Machine-learning estimates, not calculations

ML-predicted HSE06 hybrid DFT run on silicon, pair made of manganese in an interstitial position and vanadium in an interstitial position finished: binding energy (positive if they attract) (between neutral defects) = 1.29 eV
surrogate HSE06 hybrid DFT run on wurtzite AlN (P63mc), Mn on Al's site next to Sc on Al's site finished: binding energy (positive if they attract) (Fermi level at mid-gap) = 0.07 eV